Estimates for ideal, clean interfaces

{"compound": "P63mc AlN(0001)B on R-3 MgPSe3(0001)", "method": "surrogate r2SCAN+rVV10", "ideal work of separation (W_sep) [J/m²]": 0.68}
{"compound": "tetragonal ZrS (001) on top of cubic ZrIr3 (100)", "method": "surrogate r2SCAN+rVV10", "ideal work of separation (W_sep) [J/m²]": 2.56}
{"compound": "cubic NdSe (100) on top of tetragonal V8N (110)", "method": "surrogate r2SCAN+rVV10", "ideal work of separation (W_sep) [J/m²]": 2.4}
{"compound": "Fddd Sc2Se3(001) on Fm-3m MgS(100)", "method": "surrogate r2SCAN+rVV10", "ideal work of separation (W_sep) [J/m²]": 0.49}
{"compound": "tetragonal YPO4 (110) on top of orthorhombic As2SO6 (001)", "method": "surrogate r2SCAN+rVV10", "ideal work of separation (W_sep) [J/m²]": 0.46}
{"compound": "oP10-CrB4 (001) on top of trigonal CaCd2Sb2 (0001)", "method": "surrogate r2SCAN+rVV10", "remark": "this method failed a lab check: work of separation", "ideal work of separation (W_sep) [J/m²]": 1.57}
{"compound": "P3121 BeF2(10-10) on Cmcm TlI(010)", "method": "surrogate r2SCAN+rVV10", "ideal work of separation (W_sep) [J/m²]": 0.36}
{"compound": "orthorhombic SiSe2 (100) on top of rhombohedral CuRhO2 (01-12)", "method": "surrogate r2SCAN+rVV10", "ideal work of separation (W_sep) [J/m²]": 0.46}
{"compound": "fcc Ni (100) on top of tetragonal LuVO4 (110)", "method": "surrogate r2SCAN+rVV10", "remark": "this method failed a lab check: work of separation", "ideal work of separation (W_sep) [J/m²]": 1.45}
{"compound": "trigonal SrMg2Bi2 (0001) on top of palmierite-type Sr3V2O8 (0001)", "method": "surrogate r2SCAN+rVV10", "ideal work of separation (W_sep) [J/m²]": 0.83}
{"compound": "tetragonal TiGa3 (112) on top of cubic YIr2 (110)", "method": "surrogate r2SCAN+rVV10", "ideal work of separation (W_sep) [J/m²]": 3.75}
{"compound": "cubic SrF2 (111) on top of scheelite CaWO4 (001)", "method": "surrogate r2SCAN+rVV10", "ideal work of separation (W_sep) [J/m²]": 0.83}
{"compound": "hexagonal Tc (10-11) on top of rhombohedral MgCN2 (11-20)", "method": "surrogate r2SCAN+rVV10", "remark": "this method failed a lab check: work of separation", "ideal work of separation (W_sep) [J/m²]": 1.34}
{"compound": "cubic YZn (110) on top of spinel ZnRh2O4 (110)", "method": "surrogate r2SCAN+rVV10", "remark": "this method failed a lab check: work of separation", "ideal work of separation (W_sep) [J/m²]": 4.62}
{"compound": "Pnma PdGe(101) on Pnma PdSi(111)", "method": "surrogate r2SCAN+rVV10", "ideal work of separation (W_sep) [J/m²]": 2.32}
{"compound": "cubic Fe4N (100) on top of trigonal Ti2O (01-11)", "method": "surrogate r2SCAN+rVV10", "ideal work of separation (W_sep) [J/m²]": 3.92}